ML-r²SCAN+rVV10 with HSE06 band edges predicts that a Pm-for-W substitution (PmW) in WSeS (tungsten sulfoselenide) in P3̄m1, no. 164 (remark: further charges may be stable; 4f levels left out) has a (-/0) acceptor level above the valence band of 0.20 eV.
ML-HSE06 hybrid DFT predicts that a Cr-for-Al substitution (CrAl) in ZnAlO₄B in Ccc2, no. 37 (remark: further charges may be stable) has a (-/0) acceptor level above the valence band of 4.71 eV.
ML-HSE06 hybrid DFT gives a Sn-for-Bi substitution (SnBi) in Bi₄Au₃Sm₃ in I4̄3d, no. 220 (remark: further charges may be stable; 4f levels left out) a (-/0) acceptor level above the valence band of 0.05 eV.
ML-r²SCAN with HSE06 band edges gives an In-on-Mo antisite defect (InMo) in Mo₃InHgO₈ in P3m1, no. 156 (remark: further charges may be stable) a (-/0) acceptor level above the valence band of 1.42 eV.
ML-HSE06 hybrid DFT predicts that a vacant Rb site (VRb) in SnRbCsSe₂S in C2/m, no. 12 (remark: further charges may be stable) has a (-/0) acceptor level above the valence band of 0.75 eV.
ML-r²SCAN with HSE06 band edges predicts that an Y-for-Zr substitution (YZr) in ZrO₂ (zirconia) in P2₁/c, no. 14 (remark: further charges may be stable) has a (-/0) acceptor level above the valence band of 0.66 eV.
ML-r²SCAN with HSE06 band edges gives a vacant Ba site (VBa) in InPtBaKTe₄ in I4/mcm, no. 140 (remark: further charges may be stable) a (-/0) acceptor level above the valence band of 0.24 eV.
ML-HSE06 hybrid DFT gives Pb on Bi's site in Bi2OS2 in P4/nmm (remark: further charges may be stable) a (-/0) acceptor level above the valence band of 0.05 eV.
ML-DD-RSH-CAM predicts that a vacant O site (VO) in Ti₃Zn₂O₈ in C2/c, no. 15 (remark: further charges may be stable) has a (-/0) acceptor level above the valence band of 4.77 eV.
ML-r²SCAN with HSE06 band edges predicts that a vacant O site (VO) in cubic thulium oxide (remark: further charges may be stable; 4f levels left out) has a (-/0) acceptor level above the valence band of 5.51 eV.
ML-r²SCAN+rVV10 with HSE06 band edges gives a Se-on-In antisite defect (SeIn) in In₄Sc₂Mg₄Se₁₃ in P1̄, no. 2 (remark: further charges may be stable) a (-/0) acceptor level above the valence band of 0.97 eV.
ML-HSE06 hybrid DFT predicts that a Si-for-vanadium substitution (Si_V) in LaVO₄ (lanthanum vanadate) in I4₁/amd, no. 141 (remark: further charges may be stable) has a (-/0) acceptor level above the valence band of 1.06 eV.
ML-HSE06 hybrid DFT gives a Ge-for-Si substitution (GeSi) in SiO₂ (silica) in P3₂21, no. 154 (remark: further charges may be stable) a (-/0) acceptor level above the valence band of 6.80 eV.
ML-HSE06 hybrid DFT gives a vacant Cu site (VCu) in CuLaSeO in P2₁/c, no. 14 (remark: further charges may be stable) a (-/0) acceptor level above the valence band of 0.02 eV.
ML-r²SCAN with HSE06 band edges predicts that a B-for-As substitution (BAs) in SrLiAsO₄ in P31c, no. 159 (remark: further charges may be stable) has a (-/0) acceptor level above the valence band of 2.56 eV.
ML-r²SCAN with HSE06 band edges gives Li on Hg's site in Cu2HgGeS4 in Pmn21 (remark: further charges may be stable) a (-/0) acceptor level above the valence band of 0.04 eV.
ML-HSE06 hybrid DFT gives N on O's site in ZrSiO4 in I41/amd (remark: further charges may be stable) a (-/0) acceptor level above the valence band of 2.49 eV.
ML-r²SCAN+rVV10 with HSE06 band edges gives Br on Te's site in MgTe2 in Pa-3 (remark: further charges may be stable) a (-/0) acceptor level above the valence band of 0.85 eV.
ML-HSE06 hybrid DFT gives a Mn-for-Mo substitution (MnMo) in MoSe₂ (molybdenum diselenide) in R3m, no. 160 (remark: further charges may be stable) a (-/0) acceptor level above the valence band of 0.61 eV.
ML-r²SCAN with HSE06 band edges predicts that a vacant Zn site (VZn) in AlZnMgLiS₄ in Pc, no. 7 (remark: further charges may be stable) has a (-/0) acceptor level above the valence band of 1.44 eV.
ML-r²SCAN with HSE06 band edges predicts that a Ti-for-Nb substitution (TiNb) in Nb₂Ba₄TeO₁₂ in R3m, no. 160 (remark: further charges may be stable) has a (-/0) acceptor level above the valence band of 0.87 eV.
ML-r²SCAN with HSE06 band edges predicts that a vacant Ag site (VAg) in CdAg₆Cl₈ in Fm3̄m, no. 225 (remark: further charges may be stable) has a (-/0) acceptor level above the valence band of 0.44 eV.
ML-r²SCAN with HSE06 band edges predicts that Si on P's site in BeGeP2 in I-42d (remark: further charges may be stable) has a (-/0) acceptor level above the valence band of 0.42 eV.
ML-HSE06 hybrid DFT gives Li on Cd's site in CdAl2Te4 in I-4 (remark: further charges may be stable) a (-/0) acceptor level above the valence band of 0.21 eV.
ML-r²SCAN+rVV10 with HSE06 band edges gives Fe on Si's site in SiS2 in Ibam (remark: further charges may be stable) a (-/0) acceptor level above the valence band of 1.37 eV.
ML-r²SCAN with HSE06 band edges predicts that Fe on K's site in K8H3Cl4F in R-3m (remark: further charges may be stable) has a (-/0) acceptor level above the valence band of 4.65 eV.
ML-DD-RSH-CAM gives Al on Zr's site in Ca2ZrO4 in Pbam (remark: further charges may be stable) a (-/0) acceptor level above the valence band of 2.21 eV.
ML-r²SCAN with HSE06 band edges gives the Ag self-interstitial (Agᵢ) in AgBi₃S₁₀As₂ in P1, no. 1 (remark: further charges may be stable) a (-/0) acceptor level above the valence band of 1.54 eV.
ML-HSE06 hybrid DFT gives a Ca-for-Pr substitution (CaPr) in Pr₂(HPO₃)₃·H₂O in P2₁/c, no. 14 (remark: further charges may be stable; 4f levels left out) a (-/0) acceptor level above the valence band of 0.78 eV.
ML-HSE06 hybrid DFT predicts that a W-on-Te antisite defect (WTe) in Zn₂WO₇Te in P2₁, no. 4 (remark: further charges may be stable) has a (-/0) acceptor level above the valence band of 4.41 eV.
ML-HSE06 hybrid DFT predicts that a W-for-Lu substitution (WLu) in LuYB₂O₆ in R3̄, no. 148 (remark: further charges may be stable) has a (-/0) acceptor level above the valence band of 5.41 eV.
ML-HSE06 hybrid DFT gives a Cu-for-Mg substitution (CuMg) in ordered LiMg₀.₅Zn₀.₅As in P4̄m2, no. 115 (remark: further charges may be stable) a (-/0) acceptor level above the valence band of 0.10 eV.